compound	theory	remark	result
BaGeO3/LaLuO3 on SrHfO3(001)	an ML model of a dielectric-dependent hybrid + spin-orbit coupling	this method failed a lab check	CBM of LaLuO3 relative to BaGeO3 3.95 eV
KTaO3/LaScO3 heterojunction, strained to CaZr0.5Ge0.5O3 (001)	an ML model of a dielectric-dependent hybrid + spin-orbit coupling	this method failed a lab check	CBM of LaScO3 relative to KTaO3 2.64 eV
Ba0.5Ca0.5Zr0.5Hf0.5O3/KTaO3 heterojunction, strained to SrZrO3 (001)	an ML model of a dielectric-dependent hybrid + spin-orbit coupling	this method failed a lab check	CBM of KTaO3 relative to Ba0.5Ca0.5Zr0.5Hf0.5O3 -1.81 eV
La0.5Bi0.5Ga0.5Y0.5O3/LaAl0.5Sc0.5O3 heterojunction, strained to PrScO3 (001)	an ML model of a dielectric-dependent hybrid + spin-orbit coupling	this method failed a lab check	CBM of LaAl0.5Sc0.5O3 relative to La0.5Bi0.5Ga0.5Y0.5O3 1.55 eV
SrZr0.75Ge0.25O3/KNbO3 on K0.5Na0.5NbO3(001)	an ML model of a dielectric-dependent hybrid + spin-orbit coupling	this method failed a lab check	CBM of KNbO3 relative to SrZr0.75Ge0.25O3 -2.91 eV
β-Al1.25In0.5Ga0.25O3/β-(Al0.625Ga0.375)2O3 heterojunction, strained to β-In0.5Ga1.5O3 (001)	an ML model of a dielectric-dependent hybrid + spin-orbit coupling	this method failed a lab check	CBM of β-Al1.25Ga0.75O3 relative to β-Al1.25In0.5Ga0.25O3 0.42 eV
SrHf0.5Ti0.5O3/La0.5Y0.5Al0.75Lu0.25O3 heterojunction, strained to LaInO3 (001)	an ML model of a dielectric-dependent hybrid + spin-orbit coupling	this method failed a lab check	CBM of La0.5Y0.5Al0.75Lu0.25O3 relative to SrHf0.5Ti0.5O3 2.09 eV
SrSnO3/BaZr0.5Sn0.5O3 heterojunction, strained to PrScO3 (001)	an ML model of a dielectric-dependent hybrid + spin-orbit coupling	this method failed a lab check	CBM of BaZr0.5Sn0.5O3 relative to SrSnO3 2.53 eV
NaSbO3/Ba0.5Sr0.5Hf0.25Ti0.75O3 heterojunction, strained to Ba0.5Pb0.5TiO3 (001)	an ML model of a dielectric-dependent hybrid + spin-orbit coupling	this method failed a lab check	CBM of Ba0.5Sr0.5Hf0.25Ti0.75O3 relative to NaSbO3 1.36 eV
β-AlIn0.25Ga0.75O3/β-Ga2O3 heterojunction, strained to β-Al0.25In0.25Ga1.5O3 (010)	an ML model of a dielectric-dependent hybrid + spin-orbit coupling	this method failed a lab check	CBM of β-Ga2O3 relative to β-AlIn0.25Ga0.75O3 -0.62 eV
La0.5Bi0.5Al0.5Lu0.5O3/KTaO3 heterojunction, strained to La0.5Bi0.5ScO3 (001)	an ML model of a dielectric-dependent hybrid + spin-orbit coupling	this method failed a lab check	CBM of KTaO3 relative to La0.5Bi0.5Al0.5Lu0.5O3 -0.95 eV
SrSnO3/SrHf0.5Sn0.5O3 heterojunction, strained to La0.5Bi0.5Al0.5Sc0.5O3 (001)	an ML model of a dielectric-dependent hybrid + spin-orbit coupling	this method failed a lab check	CBM of SrHf0.5Sn0.5O3 relative to SrSnO3 2.35 eV
β-Al0.5In0.5GaO3/β-Al0.25In0.25Ga1.5O3 on β-Al0.5Ga1.5O3(−201)	an ML model of a dielectric-dependent hybrid + spin-orbit coupling	this method failed a lab check	CBM of β-Al0.25In0.25Ga1.5O3 relative to β-Al0.5In0.5GaO3 0.04 eV
β-Al0.75In0.5Ga0.75O3/β-Al1.25Ga0.75O3 on β-Ga2O3(001)	an ML model of a dielectric-dependent hybrid + spin-orbit coupling	this method failed a lab check	CBM of β-Al1.25Ga0.75O3 relative to β-Al0.75In0.5Ga0.75O3 1.03 eV
KTaO3/PbZrO3 heterojunction, strained to LaSc0.75In0.25O3 (001)	an ML model of a dielectric-dependent hybrid + spin-orbit coupling	this method failed a lab check	CBM of PbZrO3 relative to KTaO3 0.61 eV
La0.5Bi0.5InO3/PbHfO3 heterojunction, strained to KTaO3 (001)	an ML model of a dielectric-dependent hybrid + spin-orbit coupling	this method failed a lab check	CBM of PbHfO3 relative to La0.5Bi0.5InO3 -1.03 eV